Estimates, from a fitted model

Each compound, then its ML-estimated forbidden gap [eV]
BaV₆BiO₁₇: 2.11
In₀.₂Ga₀.₈As₀.₇₆P₀.₂₄: 1.53
CrBa₂O₅: 1.86
Sr₃(PSe₄)(PO₄): 2.73
Be₂ZnN₂ (#139): 3.18
Cu₂HgI₃.₂Cl₀.₈: 2.07
FeBi(SO₃)₃: 2.61
Pbca Mn4P2I3: 2.07
Ca₂EuAl₃O₈ (#224): 4.20
ErScO₃: 5.87
CdCoSO: 1.52
Ba₁.₀₃Se₄Ge₀.₆₉₃Cu₁.₉₉Sn₀.₂₉₇: 1.73
Pb₀.₉₅Sr₀.₀₅Se: 0.30
DyAgS₂: 2.45
Rb1.7Na0.3P3: 1.39
Si₀.₉₄Pd₀.₀₆: 0.63
K2Zr0.92Hf0.08I6: 2.15
RbLu₇Se₁₁: 1.82
Nd₂TeS₆: 1.82
Na₀.₉Li₀.₁NbO₃: 3.47
CsLaSe₂: 3.20
GaAgHg₂Se₄: 0.61
RbB₂PO₆ (#9): 7.66
Ba₃La₃(Cu₃N₇)₂: 1.30
Pb₀.₄Ca₀.₃Sr₀.₃Mo₀.₈W₀.₂O₄: 3.50
Ba₂HoInSe₅: 2.28
EuZnGeTe₄ (#40): 1.22
Rb₂BeCl₄: 7.57
Cu₀.₂₅Ag₀.₇₅InTe₂ (#122): 0.92
Ga1.94Al0.06O3: 5.03
TlFe3Cl10: 2.20
CaNd₂NiO₅: 2.59